Machine-learning estimates, not calculations

Q: What does ML-DFT-HSE06 give for C on Si's site next to Ga on Si's site in zinc-blende SiGe (F-43m) (an ordered alloy)?
A: The E_b for C_Si^0 + Ga_Si^1- → (C_Si–Ga_Si)^1- (energy cost of separating the pair) is 0.09 eV.

Task: estimate the ML-estimated DFT-HSE06 result for As on Hf's site next to Lu on Hf's site in monoclinic HfO2 (P21/c) (remark: shallow levels aren't counted).
Answer: (4-/2-) transition level above the valence band 5.08 eV

Task: estimate the surrogate DFT-r2SCAN result for Sb migration by the interstitial mechanism in Sc2O3 (Ia-3) (bixbyite, charge +5).
Answer: migration barrier 2.41 eV

Task: estimate the ML-predicted DFT-r2SCAN result for S migration by the interstitial mechanism in ZnO (P63mc) (wurtzite, charge -2).
Answer: migration barrier 1.07 eV

Task: estimate the ML-DFT-HSE06 result for Ni_Ti–N_O in tetragonal SrTiO3 (No. 140).
Answer: E_b for N_O^4+ + Ni_Ti^1- → (N_O–Ni_Ti)^3+ (energy cost of separating the pair) 1.42 eV

Task: estimate the ML-predicted DFT-HSE06 result for P_Si–C_Si in Si.
Answer: E_b for neutral pair from neutral constituents (energy cost of separating the pair) -0.09 eV

Q: What does ML-DFT-HSE06 give for a vanadium interstitial neighboring a vacant carbon site in 4H-SiC?
A: The E_b for Fermi level at the conduction band minimum (energy cost of separating the pair) is 3.57 eV.

Task: estimate the ML-estimated DFT-HSE06 result for P on O's site next to S on O's site in bixbyite In2O3 (Ia-3).
Answer: E_b for Fermi level at the conduction band minimum (energy cost of separating the pair) 0.21 eV